Estimates for ideal, clean interfaces

[ML-r²SCAN+rVV10] hexagonal C(0001) on top of PdCoO2(01-15): work of separation = 0.78 J/m²
[ML-r²SCAN+rVV10] Ca(110) on top of Ir(100): work of separation = 3.7 J/m²
[ML-r²SCAN+rVV10] RhSi(100) on top of trigonal SiO2(01-11) (remark: this method failed a lab check: work of separation): work of separation = 1.57 J/m²
[ML-r²SCAN+rVV10] In(001) on top of ThTe(110): work of separation = 1.4 J/m²
[ML-r²SCAN+rVV10] Rh(111) on VC(110) (remark: this method has passed no lab check, and failed one on pairs that react): work of separation = 5.05 J/m²
[ML-r²SCAN+rVV10] V3B2(100) on top of Rh(110): work of separation = 6.2 J/m²
[ML-r²SCAN+rVV10] Sr2TiO4(110) on top of CuInS2(101): work of separation = 1.17 J/m²
[ML-r²SCAN+rVV10] Ru(10-10) on top of ThRh3(100): work of separation = 4.99 J/m²
[ML-r²SCAN+rVV10] PdTe(10-10) on top of Cu2ZnGeSe4(001) (remark: this method failed a lab check: work of separation): work of separation = 0.5 J/m²
[ML-r²SCAN+rVV10] Fm-3m NaCl(110) on I4mm BaSrTi2O6(100) [perovskite (110)]: work of separation = 0.64 J/m²
[ML-r²SCAN+rVV10] hexagonal BN(0001) on top of BaZrN2(001): work of separation = 0.43 J/m²
[ML-r²SCAN+rVV10] FeRh(110) on top of La10Si8O3(10-10): work of separation = 2.5 J/m²